Machine-learning estimates, not calculations

orthorhombic Pt3Ge2 (100) covered by hexagonal Be (0001); ML-r2SCAN+rVV10; interfacial work of separation 3.5 J/m2
AlB2-type YSi2 (10-11) covered by rhombohedral Bi3Se4 (0001); ML-r2SCAN+rVV10; interfacial work of separation 0.7 J/m2
P-6m2 TaN(10-11) on P-3m1 SrZn2As2(0001); ML-r2SCAN+rVV10 (remark: this method failed a lab check: work of separation); interfacial work of separation 2.4 J/m2
Sb(0001) on TiAl-ended Ti3AlC(001) (antiperovskite structure); ML-r2SCAN+rVV10 (remark: this method has passed no lab check, and failed one on pairs that react); interfacial work of separation 1.3 J/m2